Estimates from a network trained on simulations for possibly hypothetical materials (not simulated directly)

We ran ML-r²SCAN shifted to the HSE06 gap on the potassium sodium bismuth oxide KNa2BiO5 (space group Immm) and found that its Abbe number is 14.6.
When Y4MnOSe6 (space group P63mc) is calculated with ML-r²SCAN shifted to the HSE06 gap, the Abbe number is 9.9.
When SbAsO4 (space group P21/c) is calculated with ML-r²SCAN shifted to the HSE06 gap, the Abbe number is 25.3.
When the rubidium lithium technetium chloride RbLiTcCl6 (space group P-31c) is calculated with ML-r²SCAN+rVV10 shifted to the HSE06 gap, the Abbe number is 16.2.
When the rubidium lanthanum sulfide RbLaS2 (space group R-3m) is calculated with ML-r²SCAN+rVV10 shifted to the HSE06 gap, the Abbe number is 15.1.
We ran ML-r²SCAN shifted to the HSE06 gap on the lithium indium hydride Li2InH5 (space group Cmcm) and found that its Abbe number is 16.4.
When Lu2H2Br3Cl (space group P3m1) is calculated with ML-r²SCAN+rVV10 shifted to the HSE06 gap, the Abbe number is 28.6.
When Rb2Sr(CO3)2 (space group R-3m) is calculated with ML-r²SCAN shifted to the HSE06 gap, the Abbe number is 67.
When the thallium iodide TlI3 (space group P21/c) is calculated with ML-r²SCAN shifted to the HSE06 gap + SOC, the Abbe number is 4.30.
We ran ML-r²SCAN shifted to the HSE06 gap + SOC on Ba2SrZr4Bi4O17 (space group Cm) and found that its Abbe number is 19.7.
We ran ML-r²SCAN shifted to the HSE06 gap on Li2ScInS3O (space group Pmc21) and found that its Abbe number is 14.4.
When the magnesium bismuth titanium oxide MgBi4Ti4O15 (space group Cmc21) is calculated with ML-r²SCAN shifted to the HSE06 gap, the Abbe number is 23.4.
We ran ML-r²SCAN+U shifted to the HSE06 gap on LiRhGe2O6 (space group C2/c) and found that its Abbe number is 25.7.
When Be2PN3 (space group Cc) is calculated with ML-r²SCAN shifted to the HSE06 gap, the Abbe number is 57.6.
We ran ML-r²SCAN shifted to the HSE06 gap on Ra2Bi2CuMgF14 (space group C2/c) and found that its Abbe number is 81.
When K5Re(CN)6 (space group C2/m) is calculated with ML-r²SCAN+rVV10 shifted to the HSE06 gap, the Abbe number is 24.7.
We ran ML-r²SCAN shifted to the HSE06 gap on the magnesium strontium sulfide MgSr2S3 (space group Cmc21) and found that its Abbe number is 21.5.
We ran ML-r²SCAN+U shifted to the HSE06 gap on Ga2Fe3Ge2P2O14 (space group R3m) and found that its Abbe number is 33.4.
We ran ML-r²SCAN+rVV10 shifted to the HSE06 gap on C4H14SrNb2O10P2 (space group P21) and found that its Abbe number is 33.4.
We ran ML-r²SCAN+rVV10 shifted to the HSE06 gap on CsRbTiTeSeS (space group C2/m) and found that its Abbe number is 6.06.
When the gold gallium oxide AuGaO3 (space group P21/c) is calculated with ML-r²SCAN shifted to the HSE06 gap, the Abbe number is 13.4.
We ran ML-r²SCAN+rVV10 shifted to the HSE06 gap on the magnesium iodide MgI2 (space group P-3m1) and found that its Abbe number is 24.6.
We ran ML-r²SCAN shifted to the HSE06 gap on Li2Fe2OSe2 (space group I4/mmm) and found that its Abbe number is 13.0.
When C4H6Te4Li2N2O11S4 (space group P-1) is calculated with ML-r²SCAN+rVV10 shifted to the HSE06 gap, the Abbe number is 14.6.